Estimates, from a fitted model

Columns: ML-estimated band gap [electron volts]; ML-estimated melting point [K]; ML-estimated atomic volume [Å³]
Cu0.97Al1.03Se1.9: 2.7 1442 21.5
KBaAs0.02V0.98O4: 3.8 1527 16.89
KS0.97O0.03: 2.3 846 30.9
Ge0.19Pb0.9Se0.81S0.1: 0.56 941 28.0
AlKSe2 (R-3m): 3.4 1089 28.7
CaCr6Se10 (Fd-3m): 0.8 1461 20.7
K2Sn3Te4: 0.9 871 35.6
Y2Al2Ga2O9: 5.6 2077 11.07